Output of a DFT surrogate for materials that may not exist (not simulated directly)

tetragonal intermetallic Y4MgIn3 (space group P4/mmm, no. 123)
functional: ML-r2SCAN
plasma frequency ωp: 2.87 eV

orthorhombic zirconium nickel silicide Zr2NiSi3 (space group Fmmm, no. 69)
functional: ML-r2SCAN
plasma frequency ωp: 2.25 eV

orthorhombic intermetallic ZrRhPdPt (space group Pmmm, no. 47)
functional: ML-r2SCAN
plasma frequency ωp: 4.53 eV

Sc2NiRh (space group P4/mmm)
functional: ML-r2SCAN
plasma frequency ωp: 5.48 eV

tetragonal Al10 Ba3 Ir4 La2 Pt6 (space group I4/mmm, no. 139)
functional: ML-r2SCAN
plasma frequency ωp: 3.26 eV

monoclinic intermetallic La2Pd2Ga (space group C2/c, no. 15)
functional: ML-r2SCAN
plasma frequency ωp: 2.59 eV

rhombohedral intermetallic Ni2In6Ga3 (space group R-3c, no. 167)
functional: ML-r2SCAN
plasma frequency ωp: 4.49 eV

tetragonal silver chromium sulfide Ag3CrS4 (space group I-42m, no. 121)
functional: ML-r2SCAN
plasma frequency ωp: 1.50 eV

cubic zirconium carbide Zr8C5 (space group P4_332, no. 212)
functional: ML-r²SCAN+rVV10
plasma frequency ωp: 1.96 eV

monoclinic manganese niobium selenide MnNb2Se6 (space group C2/m, no. 12)
functional: ML-r²SCAN+rVV10
plasma frequency ωp: 1.85 eV

hexagonal intermetallic TbCdGa (space group P-62m, no. 189)
functional: ML-r2SCAN
plasma frequency ωp: 1.57 eV

orthorhombic intermetallic Nb2Ni2Ru (space group Pmma, no. 51)
functional: ML-r2SCAN
plasma frequency ωp: 3.50 eV

cubic potassium actinium selenide KAc3Se4 (space group Pm-3m, no. 221)
functional: an ML model of the bands' velocities (r²SCAN, with PBEsol's spin-orbit correction)
unscreened plasma frequency ωp from the r²SCAN functional: 3.99 eV

monoclinic P8 Pd2 Rh1 (space group C2/m, no. 12)
functional: ML-r2SCAN
plasma frequency ωp: 2.57 eV

monoclinic C2 Cs1 Ga1 K5 Rb1 (space group C2/m, no. 12)
functional: ML-r²SCAN, from the Fermi surface
average plasma frequency: 2.43 eV

UFe4Al8 (space group I4/mmm)
functional: ML-r2SCAN
plasma frequency ωp: 2.83 eV